Source of all values: a machine-learned model estimating the named method's output, not calculations or measurements. Some random noise has been added.

For reference, the ML-estimated HSE complex binding energy for neutral defects (positive means attraction) for a substitutional calcium atom next to the zinc interstitial in diamond cubic Si (Fd-3m, no. 227) is about 2.9 eV.
Evaluating the interstitial detachment energy (cost of moving the added interstitial far from the cluster, all species neutral) for diamond cubic Si (Fd-3m) containing one Pt atom in an interstitial position attached to the vacancy-dopant cluster Sb4V with ML-estimated HSE gives 1.26 eV.
Modelling the TaN/Si (111) interface with interstitial Cu (remark: an idealized interface) with ML-estimated r²SCAN, one finds that the segregation energy (negative when the best interface site is more stable than a site inside the semiconductor) is -0.7 eV.
We report the ML-estimated HSE binding energy (positive if they attract) (between neutral defects) for Sc_Al-Ni_i in rhombohedral LaAlO3 (#167) as 0.6 eV.
We report the ML-estimated r²SCAN interface segregation energy for an interstitial Hf atom at the interface that Si (110) forms with PdGa5 (relaxed from COD 1522867) (remark: an idealized interface) as about -1.8 eV.
The ML-estimated HSE value of the binding energy for neutral pair from neutral constituents (isolated defects minus complex) for a substitutional Ba atom complexed with an interstitial Sc atom in Si is 2.81 eV.
Entry for Be on Si's site next to In on Si's site in diamond cubic Si (Fd-3m): ML-estimated HSE binding energy Eb for neutral defects (energy cost of separating the pair) = about 0.5 eV.
Evaluating the Eb (isolated defects minus complex) for neutral defects for a defect pair of an interstitial Ru atom and Li substituting for Zn in zincblende ZnSe with ML-estimated HSE gives 2.7 eV.
The ML-estimated r²SCAN data give the relaxed adhesion energy (work per area to split the interface, minimized over which surface keeps the impurity) for the TiN (001)/TiB (210) boundary decorated with C at 1/4 monolayer coverage (remark: not checked against measurements) as about 1.0 J/m^2.
For Mn at an interstitial site sitting between the Yb film and the SiGe (001) surface (remark: an idealized interface), the dopant segregation energy expected from ML-estimated r²SCAN is -2.80 eV.
Checked the ML-estimated HSE Eb (> 0 is attractive) for neutral defects for the Fe_Ge–C_i pair in zinc-blende Si0.5Ge0.5 (ordered alloy) and got about 2.0 eV.
This section concerns the Ni (111)/SrMoO4 (001) interface with 9.5 atoms/nm² of F (remark: this method failed a lab check: a work of adhesion's change between two substrates), whose work of separation in ML-estimated r2SCAN+rVV10 is 0.58 J/m^2.
For the bulk-to-interface segregation energy for the Nb2O5/Si (001) heterointerface hosting one Ti atom in an interstitial position (remark: an idealized interface; a learned potential made the glass), the ML-estimated r²SCAN value is -1.43 eV.
Note that the ML-estimated HSE association energy (neutral defects, positive = bound) for a N–Sb defect pair (NO–SbO) in MgO is about 0.36 eV.
The ML-estimated r²SCAN data give the interface segregation energy (referenced to the dopant inside the semiconductor, negative if the best interface site attracts it) for S occupying one Si site at the boundary between Si (001) and a film of Mg (remark: an idealized interface) as -3.3 eV.
ML-estimated r²SCAN puts the segregation energy per dopant atom for an extra Ag atom between lattice sites placed at the SixGe1−xO2 (x = 0.7)-on-Si (001) interface (remark: an idealized interface; a learned potential made the glass) at -2.2 eV.
